Machine-learning estimates (not calculations):

ML-r²SCAN+rVV10 with HSE06 band edges run on HfZrS4 (C2/m, monoclinic), vacant S site, at the defect's most favorable μ limit (remark: further charges may be stable) finished: defect formation energy at mid-gap = 0.88 eV
an ML model of the study of a defect (r²SCAN+rVV10, against HSE06's band edges) run on BiSb7Se12 (C2/m, monoclinic), H interstitial defect (remark: further charges may be stable) finished: mid-gap defect formation energy in the most favourable chemical-potential limit = 1.20 eV
ML-r²SCAN+rVV10 with HSE06 band edges run on ZnCd2Te3 (Cc, monoclinic), F incorporated on the Te sublattice, at the defect's most favorable μ limit (remark: further charges may be stable) finished: defect formation energy at mid-gap = 1.50 eV
an ML model of the study of a defect (r²SCAN, against HSE06's band edges, with one trapped carrier's self-interaction removed) run on Ba3SnO4 (Pmn21), Li on Sn's site (remark: further charges may be stable) finished: mid-gap defect formation energy in the most favourable chemical-potential limit = 0.62 eV